Machine-learning estimates, not calculations

With ML-estimated hybrid DFT (HSE06), we obtain for the complex formed by Re substituting for Ti and interstitial Mn (Re_Ti–Mn_i) in rutile (TiO2) a binding energy (positive if they attract) (Fermi level at the host's own trapped hole's level) of -0.68 eV.

With ML-predicted hybrid DFT (HSE06), we obtain for the complex formed by a substitutional P dopant and interstitial Mn (P_Si–Mn_i) in diamond cubic Si (space group Fd-3m) a binding energy (positive if they attract) (P_Si(+1) + Mn_i(0) → P_Si–Mn_i(+1)) of 0.11 eV.

Calculations on the complex formed by Be substituting for B and Ti substituting for B (Be_B–Ti_B) in h-BN with ML-hybrid DFT (HSE06) yield a binding energy (positive if they attract) (Be_B(0) + Ti_B(+1) → Be_B–Ti_B(+1)) of 0.73 eV.

Calculations on the complex formed by Te substituting for O and interstitial H (Te_O–H_i) in hexagonal La2O3 (space group P-3m1) with ML-hybrid DFT (HSE06) yield a binding energy (positive if they attract) (Te_O(0) + H_i(+1) → Te_O–H_i(+1)) of 0.54 eV.

Calculations on the complex formed by Be substituting for In and P substituting for O (Be_In–P_O) in c-In2O3 with ML-hybrid DFT (HSE06) yield a binding energy (positive if they attract) (Be_In(-1) + P_O(+3) → Be_In–P_O(+2)) of 3.03 eV.

With ML-hybrid DFT (HSE06), we obtain for the complex formed by P substituting for C and a Si monovacancy (P_C–V_Si) in 4H-SiC a binding energy (positive if they attract) (P_C(+1) + v_Si(-3) → P_C–v_Si(-2)) of 3.43 eV.

Calculations on the complex formed by a Ge monovacancy and interstitial N (V_Ge–N_i) in zincblende Si0.5Ge0.5 (an ordered alloy) with ML-estimated hybrid DFT (HSE06) yield a binding energy (positive if they attract) (Fermi level at mid-gap) of 2.68 eV.

Calculations on interstitial F next to interstitial N in beta-Ga2O3 (space group C2/m) with estimated hybrid DFT (HSE06) yield a binding energy (positive if they attract) (F_i(-1) + N_i(0) → F_i–N_i(-1)) of 0.37 eV.

Calculations on the complex formed by Nb substituting for La and interstitial F (Nb_La–F_i) in rhombohedral perovskite AlLaO3 with ML-estimated hybrid DFT (HSE06) yield a binding energy (positive if they attract) (Nb_La(-1) + F_i(-1) → Nb_La–F_i(-2)) of 0.3 eV.

With ML-predicted hybrid DFT (HSE06), we obtain for B on Si's site next to interstitial O in alpha-quartz SiO2 (space group P3221) a binding energy (positive if they attract) (B_Si(0) + O_i(+1) → B_Si–O_i(+1)) of 2.11 eV.

With ML-predicted hybrid DFT (HSE06), we obtain for the complex formed by a substitutional In dopant and a substitutional Ti dopant (In_Ge–Ti_Ge) in diamond-cubic Ge (space group Fd-3m) a binding energy (positive if they attract) (In_Ge(-1) + Ti_Ge(0) → In_Ge–Ti_Ge(-1)) of 0.02 eV.

Calculations on B on Mg's site next to Hf on Mg's site in MgO (space group Fm-3m) with ML-hybrid DFT (HSE06) yield a binding energy (positive if they attract) (Fermi level at the valence band's top) of 0.01 eV.

With surrogate hybrid DFT (HSE06), we obtain for P on O's site next to Sr on Ge's site in rutile GeO2 (space group P42/mnm) a binding energy (positive if they attract) (Fermi level at the valence band's top) of 2.88 eV.

Calculations on Te on As's site next to interstitial Cr in zinc-blende GaAs (space group F-43m) with ML-estimated hybrid DFT (HSE06) yield a binding energy (positive if they attract) (Fermi level at the valence band's top) of -0.41 eV.

Calculations on the complex formed by Ba substituting for In and Sr substituting for In (Ba_In–Sr_In) in ZnGaInO4 (space group P2/m) (an ordered alloy) with surrogate hybrid DFT (HSE06) yield a binding energy (positive if they attract) (Ba_In(+1) + Sr_In(0) → Ba_In–Sr_In(+1)) of 0.46 eV.

Calculations on C on Se's site next to I on Se's site in 2H-WSe2 (space group P63/mmc) with estimated hybrid DFT (HSE06) yield a binding energy (positive if they attract) (C_Se(0) + I_Se(+1) → C_Se–I_Se(+1)) of 0.16 eV.

Calculations on the complex formed by interstitial Cl and interstitial F (Cl_i–F_i) in CuAu-I ordered In0.5Ga0.5As (space group P-4m2) (an ordered alloy) with ML-hybrid DFT (HSE06) yield a binding energy (positive if they attract) (Cl_i(+1) + F_i(-1) → Cl_i–F_i(0)) of 0.84 eV.

With ML-estimated hybrid DFT (HSE06), we obtain for Se on O's site next to interstitial Cu in monoclinic HfO2 (space group P21/c) a binding energy (positive if they attract) (Se_O(0) + Cu_i(+2) → Se_O–Cu_i(+2)) of 0.49 eV.

Calculations on the complex formed by La substituting for Sn and interstitial Cu (La_Sn–Cu_i) in α-SnO with ML-estimated hybrid DFT (HSE06) yield a binding energy (positive if they attract) (La_Sn(-1) + Cu_i(+1) → La_Sn–Cu_i(0)) of 0.48 eV.

With surrogate hybrid DFT (HSE06), we obtain for the complex formed by In substituting for Zr and W substituting for Zr (In_Zr–W_Zr) in monoclinic ZrO2 a binding energy (positive if they attract) (Fermi level at the conduction band's bottom) of -0.11 eV.

With surrogate hybrid DFT (HSE06), we obtain for the complex formed by Sb substituting for Sn and Sc substituting for Sn (Sb_Sn–Sc_Sn) in rutile SnO2 a binding energy (positive if they attract) (Fermi level at the valence band's top) of -0.08 eV.

Calculations on the complex formed by Li substituting for Al and a N self-interstitial (Li_Al–N_i) in wurtzite AlN with estimated hybrid DFT (HSE06) yield a binding energy (positive if they attract) (Li_Al(-2) + N_i(+1) → Li_Al–N_i(-1)) of 2.4 eV.

Calculations on the complex formed by interstitial Cl and interstitial O (Cl_i–O_i) in zincblende InP (space group F-43m) with ML-estimated hybrid DFT (HSE06) yield a binding energy (positive if they attract) (Cl_i(+1) + O_i(0) → Cl_i–O_i(+1)) of 0.42 eV.

Calculations on the complex formed by P substituting for N and Sr substituting for Ga (P_N–Sr_Ga) in wurtzite GaN with surrogate hybrid DFT (HSE06) yield a binding energy (positive if they attract) (Fermi level at the valence band's top) of 1.91 eV.